Predictions of a model fitted to DFT for real and hypothetical materials (not simulated directly):

ML-r2SCAN gives SbO(PO4) [P42/mbc] a hole mass of 3.5 m_e.

ML-r2SCAN+rVV10 with HSE06 band edges gives the NaLuS$_2$ (10-14)/Bi$_2$GeO$_5$ (100) heterojunction a valence offset (film less substrate) of 1.61 eV.